Machine-learning estimates, not calculations

When a Co2MnGe (100) [Fm-3m]/V3Si (100) [Pm-3n] junction is calculated with ML-predicted r2SCAN+rVV10, the interface separation energy is 5.03 J m⁻². When C2/c Nb2O5(100) on R-3c Fe2O3(01-12) is calculated with ML-predicted r2SCAN+rVV10, the interface separation energy is 2.39 J m⁻². When a Cu2CdSiS4 (010) [Pmn21]/AlN (10-10) [P63mc] junction is calculated with ML-predicted r2SCAN+rVV10, the interface separation energy is 0.79 J m⁻². We ran ML-predicted r2SCAN+rVV10 on a TlInSe2 (100) [I4/mcm]/BaS3 (101) [P-421m] junction and found that its interface separation energy is 0.52 J m⁻². When a HfO2 (111) [Fm-3m]/CsAgO (110) [I4/m] junction is calculated with ML-predicted r2SCAN+rVV10, the interface separation energy is 0.43 J m⁻². When Pbcn W2C(010) on P63/mmc Ta3AlC2(0001) is calculated with ML-predicted r2SCAN+rVV10, the interface separation energy is 5.66 J m⁻². When a Li (110) [Im-3m]/K3As (0001) [P63/mmc] junction is calculated with ML-predicted r2SCAN+rVV10 (remark: this method failed a lab check: work of separation), the interface separation energy is 0.5 J m⁻². We ran ML-predicted r2SCAN+rVV10 on a Ti6O (0001) [P-31c]/NbRuSb (110) [F-43m] junction (remark: this method failed a lab check: work of separation) and found that its interface separation energy is 3.89 J m⁻². We ran ML-predicted r2SCAN+rVV10 on a SiC (110) [F-43m]/B6P (10-11) [R-3m] junction and found that its interface separation energy is 4.92 J m⁻². When a BaHCl (001) [P4/nmm]/RbF (100) [Fm-3m] junction is calculated with ML-predicted r2SCAN+rVV10, the interface separation energy is 0.24 J m⁻². We ran ML-predicted r2SCAN+rVV10 on P-31c Ti6O(0001) on Fm-3m ErSb(100) and found that its interface separation energy is 2.47 J m⁻². When rutile-structured RuO2 (110) with a Sb (0001) overlayer is calculated with ML-predicted r2SCAN+rVV10 (remark: this method has passed no lab check, and failed one on pairs that react), the work of interfacial separation per unit area is 1.03 J m⁻². We ran ML-predicted r2SCAN+rVV10 on a BeTe (111)B [F-43m]/BaTe3 (100) [P-421m] junction and found that its interface separation energy is 0.36 J m⁻². When a NaTmS2 (10-14) [R-3m]/BaSnO3 (110) [Pm-3m] junction is calculated with ML-predicted r2SCAN+rVV10, the interface separation energy is 0.94 J m⁻². When cuprite-structured Cu2O (111) with a Pb (111) overlayer is calculated with ML-predicted r2SCAN+rVV10 (remark: this method failed a lab check: a work of adhesion's change between two substrates), the work of interfacial separation per unit area is 1.2 J m⁻². We ran ML-predicted r2SCAN+rVV10 on Pm-3m ThTe(111) on P212121 ZnO2H2(010) (remark: this method failed a lab check: work of separation) and found that its interface separation energy is 2.23 J m⁻². We ran ML-predicted r2SCAN+rVV10 on a Ta (110) [Im-3m]/TiTc (100) [Pm-3m] junction and found that its interface separation energy is 5.39 J m⁻². We ran ML-predicted r2SCAN+rVV10 on a Ca (111) [Fm-3m]/W2C (101) [Pbcn] junction and found that its interface separation energy is 2.56 J m⁻². We ran ML-predicted r2SCAN+rVV10 on C2/m Ni3Sn4(100) on P-6m2 NbN(10-10) and found that its interface separation energy is 2.02 J m⁻². When I41md NbP(001) on Cmcm NbB(010) is calculated with ML-predicted r2SCAN+rVV10, the interface separation energy is 4.08 J m⁻². When P6/mmm NdGa2(0001) on Pmn21 Cu2HgSiS4(010) is calculated with ML-predicted r2SCAN+rVV10 (remark: this method failed a lab check: work of separation), the interface separation energy is 2.08 J m⁻². When a Co2FeAl (111) [Fm-3m]/WSe2 (0001) [P63/mmc] junction is calculated with ML-predicted r2SCAN+rVV10 (remark: this method failed a lab check: work of separation), the interface separation energy is 0.95 J m⁻². We ran ML-predicted r2SCAN+rVV10 on a W (111) [Pm-3n]/InSe (0001) [P63/mmc] junction (remark: this method failed a lab check: work of separation) and found that its interface separation energy is 2.28 J m⁻². When a FeNi3 (110) [Pm-3m]/Zn (0001) [P63/mmc] junction is calculated with ML-predicted r2SCAN+rVV10, the interface separation energy is 3.38 J m⁻². When Pm-3m NdCd(110) on C2/m Ni3Sn4(001) is calculated with ML-predicted r2SCAN+rVV10, the interface separation energy is 2.14 J m⁻². When P4/mmm TiAl(110) on Pnma LaScO3(001) is calculated with ML-predicted r2SCAN+rVV10 (remark: this method failed a lab check: work of separation), the interface separation energy is 1.65 J m⁻². When a Sb (0001) [R-3m]/Ta2Ni (110) [I4/mcm] junction is calculated with ML-predicted r2SCAN+rVV10, the interface separation energy is 2.96 J m⁻². We ran ML-predicted r2SCAN+rVV10 on a FePt (101) [P4/mmm]/TmOI (001) [P4/nmm] junction (remark: this method failed a lab check: work of separation) and found that its interface separation energy is 0.68 J m⁻². We ran ML-predicted r2SCAN+rVV10 on a Pt (110) [Fm-3m]/La2O3 (0001) [P-3m1] junction (remark: this method failed a lab check: work of separation) and found that its interface separation energy is 1.55 J m⁻². When a TiAl3 (001) [I4/mmm]/YH2 (110) [Fm-3m] junction is calculated with ML-predicted r2SCAN+rVV10, the interface separation energy is 1.83 J m⁻². We ran ML-predicted r2SCAN+rVV10 on a NdGa2 (0001) [P6/mmm]/TiC (100) [Fm-3m] junction and found that its interface separation energy is 2.28 J m⁻². When fluorite-structured CoSi2 (110) with an Os (0001) overlayer is calculated with ML-predicted r2SCAN+rVV10 (remark: this method has passed no lab check, and failed one on pairs that react), the work of interfacial separation per unit area is 4.51 J m⁻².